Within ML-r2SCAN+rVV10 with HSE06 band edges, TaSe$_{3}$(001) (P2$_{1}$/m) deposited on BaCu$_{2}$S$_{2}$(100) (Pnma) (remark: this method failed a lab check) is found to have an electron Schottky barrier of 1.50 eV.

Nb$_{3}$B$_{4}$(001) (Immm) deposited on LiNbO$_{3}$(11$\bar{2}$0) (R3c) was studied in ML-r2SCAN+rVV10 with HSE06 band edges (remark: this method failed a lab check), where its electron Schottky barrier equals 0.86 eV.

Within ML-r2SCAN+rVV10 with HSE06 band edges, Al(110) (Fm$\bar{3}$m) deposited on MgCl$_{2}$(0001) (P$\bar{3}$m1) (remark: this method failed a lab check) is found to have an electron Schottky barrier of 1.84 eV.

Within ML-r2SCAN+rVV10 with HSE06 band edges, Ni$_{3}$C(10$\bar{1}$4) (R$\bar{3}$c) deposited on AgCl(100) (Fm$\bar{3}$m) (remark: this method failed a lab check) is found to have an electron Schottky barrier of 0.78 eV.